Crystal & Space group & Theory & Remark & Highest zone-center phonon [cm⁻¹] \\
\hline
MnMoSeO₆ & P2₁2₁2, No. 18 & ML-r²SCAN+U & without LO-TO splitting & 979 \\